Estimates, from a fitted model

# ML-estimated mean atomic volume [Å³]
BaZnHgGe2S6O: 23.3
Au2Ru3C24: 11.27
LuSiNi2: 14.46
Na2LiZn2F7: 11.70
GdAl3La4O12: 12.29
SnTe0.2O1.8: 14.72
Gd5Sn4: 28.4
GdMnZn3P10: 17.88
Cr7N3: 10.03
Nd2RbCl5: 29.2
Lu7Cu2P2: 22.1
VAsH6C2NO5: 9.81
Ba0.29Sr0.71Nb2O6 (C222_1): 13.33
ClTe0.75S0.25: 30.2
RbInW3O8: 13.17
La3SnBi5O14: 16.02